Values estimated by a neural network (not calculations).

With ML-r²SCAN, we obtain for Ti₆ZrScN₈ [Fm-3m, no. 225] a compression modulus of 278 GPa.

With ML-r²SCAN, we obtain for ZnSc4Se3 [Cmmm] a shear elastic modulus of 46.6 GPa.